ML estimates (not first-principles results)

MgN$_5$Sc$_3$Si (space group Pmn2$_1$) was studied in ML-DFT (r2SCAN), where its modulus of elasticity in tension equals 282 GPa.
La$_8$O$_{21}$Sr$_5$Zn$_4$ (space group I4/m) was studied in ML-DFT (r2SCAN), where its modulus of elasticity in tension equals 136 GPa.
Within ML-DFT (r2SCAN), Ag$_2$Al$_3$PdTa$_2$ (space group P4/mmm) is found to have a modulus of elasticity in tension of 167 GPa.
Ca$_5$CuO$_6$ (space group C2/m) was studied in ML-DFT (r2SCAN), where its modulus of elasticity in tension equals 168 GPa.
GeSi$_5$Ti$_3$ (space group Cmce) was studied in ML-DFT (r2SCAN), where its modulus of elasticity in tension equals 272 GPa.
Within ML-r2SCAN+rVV10, AcRbSe$_2$ (space group P$\bar{1}$) is found to have a modulus of elasticity in tension of 43 GPa.
InMn$_2$Sn (space group Fm$\bar{3}$m) was studied in ML-DFT (r2SCAN), where its modulus of elasticity in tension equals 78 GPa.
Within ML-r2SCAN+U, LiMgO$_2$ (space group P6$_3$/m) is found to have a modulus of elasticity in tension of 131 GPa.
Within ML-DFT (r2SCAN), Ga$_2$Pd$_3$PtSc$_2$ (space group P3m1) is found to have a modulus of elasticity in tension of 106 GPa.
Within ML-r2SCAN+rVV10, Y4SbTe7 (space group P-4m2) is found to have a modulus of elasticity in tension of 82 GPa.
Within ML-DFT (r2SCAN), Bi$_2$O$_{36}$Sr$_3$V$_{12}$ (space group C2) is found to have a modulus of elasticity in tension of 57 GPa.
Ge$_2$Se$_3$Si$_4$ (space group P$\bar{3}$m1) was studied in ML-r2SCAN+D4, where its modulus of elasticity in tension equals 60 GPa.
Au$_2$Be$_{15}$Ti$_2$ (space group R$\bar{3}$m) was studied in ML-DFT (r2SCAN), where its modulus of elasticity in tension equals 294 GPa.
CdNdTe$_2$ (space group P4/nmm) was studied in ML-DFT (r2SCAN), where its modulus of elasticity in tension equals 56 GPa.
Mg4MnB10 (space group P6/mmm) was studied in ML-DFT (r2SCAN), where its modulus of elasticity in tension equals 325 GPa.
CaHfNiSSb$_2$Sc$_2$ (space group P3m1) was studied in ML-DFT (r2SCAN), where its modulus of elasticity in tension equals 124 GPa.